According to ML-r2SCAN+rVV10, a film of TiSi2(021) (Cmcm) on Co(10-10) (P6_3/mmc) (remark: this method failed a lab check) has a work of separation of 3.93 J/m².
At the ML-r²SCAN level, B on C's site in SiC in F-43m (remark: further charges may be stable) shows a transition level above valence band (+1/0) of 0.24 eV.